Learned estimates of DFT results.

ML-r2SCAN+D3 predicts that melt-quenched amorphous As₂₇S₃₇Si₃₆ (remark: a learned potential made the glass) has a per-atom formation energy of -0.28 eV atom⁻¹.

ML-r2SCAN+D3 gives melt-quenched amorphous Hf₂₁Si₆Te₇₃ (remark: a learned potential made the glass) a per-atom formation energy of -0.25 eV atom⁻¹.

ML-DFT (r2SCAN) predicts that melt-quenched amorphous Al₀.₅₇Si₀.₄₃OxNy (N/(N+O) = 0.24) (remark: a learned potential made the glass) has a per-atom formation energy of -2.51 eV atom⁻¹.

ML-DFT (r2SCAN) predicts that melt-quenched amorphous Si₀.₄₆Al₀.₃₉Mg₀.₁₅O₁.₆₅₅ (remark: a learned potential made the glass) has a per-atom formation energy of -2.99 eV atom⁻¹.

ML-r2SCAN+D3 predicts that melt-quenched amorphous Ga₁₄Se₇₄Te₁₂ (remark: a learned potential made the glass) has a per-atom formation energy of -0.12 eV atom⁻¹.

ML-DFT (r2SCAN) predicts that amorphous Si68Al19Y13 oxynitride with 5% N (remark: a learned potential made the glass) has a per-atom formation energy of -2.94 eV atom⁻¹.

ML-r2SCAN+D3 predicts that melt-quenched amorphous As₇₁Se₂₉ (remark: a learned potential made the glass) has a per-atom formation energy of 0.06 eV atom⁻¹.

ML-DFT (r2SCAN) predicts that melt-quenched amorphous Al₀.₅₅Ti₀.₃₆La₀.₀₆Si₀.₀₃O₁.₆₉₅ (remark: a learned potential made the glass) has a per-atom formation energy of -3.12 eV atom⁻¹.

ML-r2SCAN+D3 predicts that melt-quenched amorphous Ge₄₀Se₃₁Si₁₅Te₁₄ (remark: a learned potential made the glass) has a per-atom formation energy of -0.05 eV atom⁻¹.

ML-DFT (r2SCAN) gives amorphous Si58Y37Ti5 oxynitride with 35% N (remark: a learned potential made the glass) a per-atom formation energy of -2.57 eV atom⁻¹.

ML-DFT (r2SCAN) predicts that melt-quenched amorphous Si₀.₅₅Al₀.₄₅OxNy (N/(N+O) = 0.17) (remark: a learned potential made the glass) has a per-atom formation energy of -2.62 eV atom⁻¹.

ML-DFT (r2SCAN) predicts that amorphous Ti50Ge50 oxynitride with 37% N (remark: a learned potential made the glass) has a per-atom formation energy of -1.84 eV atom⁻¹.

ML-r2SCAN+D3 predicts that melt-quenched amorphous Ge₂₁Se₄₄Te₃₅ (remark: a learned potential made the glass) has a per-atom formation energy of -0.05 eV atom⁻¹.

ML-DFT (r2SCAN) predicts that amorphous La45Al40Si15 oxide (remark: a learned potential made the glass) has a per-atom formation energy of -3.40 eV atom⁻¹.

ML-r2SCAN+D3 gives melt-quenched amorphous Ga₂₆S₄₂Si₃₂ (remark: a learned potential made the glass) a per-atom formation energy of -0.39 eV atom⁻¹.

ML-DFT (r2SCAN) gives melt-quenched amorphous Si₀.₉₂Sc₀.₀₄Al₀.₀₄O₁.₉₆ (remark: a learned potential made the glass) a per-atom formation energy of -2.95 eV atom⁻¹.

ML-r2SCAN+D3 predicts that melt-quenched amorphous As₃₆Te₆₄ (remark: a learned potential made the glass) has a per-atom formation energy of 0.12 eV atom⁻¹.

ML-r2SCAN+D3 predicts that melt-quenched amorphous Ga₁₉Ge₂₇Te₅₄ (remark: a learned potential made the glass) has a per-atom formation energy of -0.09 eV atom⁻¹.

ML-DFT (r2SCAN) predicts that melt-quenched amorphous Sr₀.₆₁Si₀.₃₁Y₀.₀₈O₁.₃₅ (remark: a learned potential made the glass) has a per-atom formation energy of -3.21 eV atom⁻¹.

ML-DFT (r2SCAN) predicts that melt-quenched amorphous Te₀.₆Ti₀.₃₄La₀.₀₆O₁.₉₇ (remark: a learned potential made the glass) has a per-atom formation energy of -1.99 eV atom⁻¹.

ML-DFT (r2SCAN) predicts that melt-quenched amorphous Si₀.₄₅Al₀.₄₄Sc₀.₁₁OxNy (N/(N+O) = 0.21) (remark: a learned potential made the glass) has a per-atom formation energy of -2.64 eV atom⁻¹.

ML-DFT (r2SCAN) predicts that amorphous Y52As48 oxide (remark: a learned potential made the glass) has a per-atom formation energy of -2.88 eV atom⁻¹.

ML-r2SCAN+D3 gives melt-quenched amorphous Ga₂₄Sb₉Se₅₈Si₉ (remark: a learned potential made the glass) a per-atom formation energy of -0.47 eV atom⁻¹.

ML-r2SCAN+D3 predicts that amorphous Ge39Ga12Se49 (remark: a learned potential made the glass) has a per-atom formation energy of -0.21 eV atom⁻¹.

ML-DFT (r2SCAN) predicts that melt-quenched amorphous Si₀.₈₆Mg₀.₁₄OxNy (N/(N+O) = 0.26) (remark: a learned potential made the glass) has a per-atom formation energy of -2.35 eV atom⁻¹.

ML-r2SCAN+D3 gives amorphous Ge38Te42S20 (remark: a learned potential made the glass) a per-atom formation energy of -0.04 eV atom⁻¹.

ML-DFT (r2SCAN) predicts that melt-quenched amorphous Si₀.₈₇Ta₀.₀₉Y₀.₀₄O₂.₀₂₅ (remark: a learned potential made the glass) has a per-atom formation energy of -2.95 eV atom⁻¹.

ML-DFT (r2SCAN) gives melt-quenched amorphous Sr₀.₅₂Y₀.₃Si₀.₁₈O₁.₃₃ (remark: a learned potential made the glass) a per-atom formation energy of -3.28 eV atom⁻¹.

ML-r2SCAN+D3 predicts that amorphous As35Sb24Te41 (remark: a learned potential made the glass) has a per-atom formation energy of 0.07 eV atom⁻¹.

ML-DFT (r2SCAN) predicts that melt-quenched amorphous Si₀.₇₉Ti₀.₁₂Al₀.₀₉O₁.₉₅₅ (remark: a learned potential made the glass) has a per-atom formation energy of -2.95 eV atom⁻¹.

ML-DFT (r2SCAN) predicts that melt-quenched amorphous Si₀.₅₄Ta₀.₃Y₀.₁₆O₂.₀₇ (remark: a learned potential made the glass) has a per-atom formation energy of -3.06 eV atom⁻¹.

ML-r2SCAN+D3 gives amorphous Ge22As16Se62 (remark: a learned potential made the glass) a per-atom formation energy of -0.12 eV atom⁻¹.